NaAc4AuO8 (Cmmm), (131) face by ML-DFT (PBEsol) -> surface energy 0.81 J/m2
Mg3WN4 (Pmm2) by ML-HSE06 hybrid DFT -> formation energy -0.82 eV/atom
Ta4Be9Co3 (Pmm2) by ML-DFT (PBEsol) -> shear modulus 131 GPa
Ag (metallic silver), Ru at infinite dilution by ML-r2SCAN meta-GGA -> heat of solution from its element 2.03 eV
Bi(0001) on top of scheelite-structured CaWO4(001) by ML-r²SCAN+rVV10 with HSE06 band edges -> electron barrier 1.22 eV
CuInGeSe4 (I-4), Al-on-In substitution by ML-HSE06 hybrid DFT (remark: further charges may be stable) -> transition level above valence band (+1/0) 0.01 eV
NaAlGe2O6 (C2/c) by ML-HSE06 hybrid DFT -> electronic permittivity 2.96
KTlCr2O8 (P-3) by ML-r2SCAN meta-GGA -> hole mass 4.1 m_e
Ti15PtSi16 (R-3m) by ML-r2SCAN meta-GGA -> predicted band gap 0.00 eV
Th5CdAs4 (R-3m), (11-23) face by ML-r2SCAN meta-GGA -> adsorption energy of N by r2SCAN -2.22 eV
La3Au2Si4 (C2/m) by ML-r2SCAN meta-GGA -> predicted band gap 0.00 eV
Mg4Zn4TeS7 (C2/m) by ML-r²SCAN+rVV10 -> bulk modulus 68 GPa